ML-r2SCAN meta-GGA gives Sr2TiV8CuSn6 [Imm2] an unscreened plasma frequency of 1.43 eV.
ML-HSE06 hybrid DFT predicts that InNb3O6 [P1] has an estimated electronic band gap of 0.45 eV.
ML-r2SCAN meta-GGA predicts that a (110)-oriented surface of YAgGe2Se4 [Fmm2] has a surface energy σ of 0.32 J/m2.
ML-r2SCAN meta-GGA gives a neutral S vacancy defect in RbHfAsS [P4/nmm] (sulfur-rich environment) a ΔEf of 4.54 eV.